At the ML-r2SCAN level, CdAl2TiS6 in R3 shows a mean acoustic wave velocity of 3.36 km/s.
At the ML-r2SCAN level, LaPd4Pt2 in I4/mmm shows a mean acoustic wave velocity of 2.09 km/s.
At the ML-r2SCAN level, Dy2OsB6 in Pbam shows a mean acoustic wave velocity of 4.93 km/s.
According to ML-r2SCAN, ZrTiGaNi in I212121 has a mean acoustic wave velocity of 3.18 km/s.
According to ML-r2SCAN+rVV10, RbLi2(OH)3 in P-1 has a mean acoustic wave velocity of 2.89 km/s.
At the ML-r2SCAN level, NbSc2InCo4 in R-3m shows a mean acoustic wave velocity of 3.65 km/s.
According to ML-r2SCAN, SrLa3Sc5Zn7NiPd6 in P2_1/m has a mean acoustic wave velocity of 2.07 km/s.
According to ML-r2SCAN, Sr3Ga2CoPd2Pt2 in P4/mmm has a mean acoustic wave velocity of 2.00 km/s.
According to ML-r2SCAN+rVV10, K3Sb2Cl9 in P-3m1 has a mean acoustic wave velocity of 1.84 km/s.
According to ML-r2SCAN, NbNi15Sb4 in P4/mmm has a mean acoustic wave velocity of 3.10 km/s.
At the ML-r2SCAN level, minrecordite CaZn(CO3)2 shows a mean acoustic wave velocity of 3.88 km/s.
At the ML-r2SCAN level, YNi5Ga7 in Imm2 shows a mean acoustic wave velocity of 3.36 km/s.
At the ML-r2SCAN+rVV10 level, SnNbTe6 in C2/m shows a mean acoustic wave velocity of 1.68 km/s.
At the ML-r2SCAN+U level, gallium orthoniobate in P4_12_12 shows a mean acoustic wave velocity of 3.94 km/s.
At the ML-r2SCAN level, Sr9Cu4Ag3Pd3 in Cmcm shows a mean acoustic wave velocity of 2.01 km/s.
According to ML-r2SCAN, La2ZrSe5 in Pmma has a mean acoustic wave velocity of 2.64 km/s.